Machine-learning estimates, not calculations

ML-estimated HSE06 predicts that a complex of W on the Mo sublattice and Na occupying one Mo site at nearest-neighbour separation in 2H-MoS2 (P63/mmc) (remark: shallow levels aren't counted) has a -1/-2 charge-state transition energy above the VBM of 0.65 eV.
estimated r²SCAN gives interstitial vanadium diffusion in polar orthorhombic HfO₂ (charge state +3) a migration barrier of 2.56 eV.
ML-estimated HSE06 gives the La_Ti-S_O complex in anatase TiO2 (remark: shallow levels aren't counted) a transition level above valence band (+1/-1) of 2.4 eV.
ML-HSE06 predicts that C on O moving with a neighbouring V_O carrying total charge +2 in BeO (P63mc) (wurtzite) has a diffusion barrier of 2.83 eV.
estimated HSE06 gives the 1NN complex of Ge at a site normally held by Hf with the Ti_Hf substitutional defect in HfZrO4 (Pc) (an ordered alloy) a fixed-charge binding energy (q = +1) of 0.26 eV.
ML-predicted HSE06 gives Mn on Ga's site next to interstitial Cu in wurtzite GaN (P63mc) a binding energy evaluated at the valence band's top of -0.65 eV.
surrogate HSE06 gives Na substituting for Cu paired with an extra, interstitial Be atom in cuprite (Cu2O) a binding energy (positive if they attract) (Na_Cu(0) + Be_i(0) → Na_Cu–Be_i(0)) of 0.09 eV.
surrogate HSE06 predicts that a vacancy left by a missing Cd atom next to one Cu atom in an interstitial position in zinc-blende CdTe (F-43m) (remark: shallow levels aren't counted) has a transition level above valence band (+1/-1) of 0.27 eV.
ML-predicted HSE06 gives the nearest-neighbour pair of substitutional Mn on the Al site and Sn occupying one Al site in wurtzite AlN an energy lowering upon pairing, Mn_Al(-1) + Sn_Al(-1) → Mn_Al–Sn_Al(-2) of -0.21 eV.
ML-HSE06 gives the 1NN complex of an interstitial Ni atom with one Y atom in place of a host Al atom in sapphire (Al2O3) (remark: shallow levels aren't counted) a +3/+2 level relative to the VBM of 0.85 eV.
surrogate HSE06 predicts that mobile interstitial As in charge state +1 in hafnon, HfSiO4 has a rate-limiting migration barrier of 0.68 eV.
estimated HSE06 gives B substituting for Si next to a Be_i interstitial in β-Si3N4 a complex binding energy with E_F at the valence band's top of 1.61 eV.
surrogate HSE06 predicts that the nearest-neighbour configuration of Ba substituting for Ge and Lu occupying one Ge site in rutile GeO2 has a stabilization energy of the pair in Ba_Ge(+1) + Lu_Ge(0) → Ba_Ge–Lu_Ge(+1) of 1.19 eV.
ML-HSE06 predicts that substitutional Ga on the Si sublattice next to Re in place of one Si atom in α-quartz SiO2 (remark: shallow levels aren't counted) has a transition level for +1/0 relative to the VBM of 2.62 eV.
estimated HSE06 gives Sn in place of one C atom beside Bi in place of one Si atom in 4H-SiC an energy gain upon Bi_Si(+1) + Sn_C(0) → Bi_Si–Sn_C(+1) of -0.05 eV.
surrogate HSE06 predicts that the nearest-neighbour configuration of a single C interstitial and F at a site normally held by O in cubic In2O3 (remark: shallow levels aren't counted) has a CBM-referenced depth of ε(+5/+3) of 1.31 eV.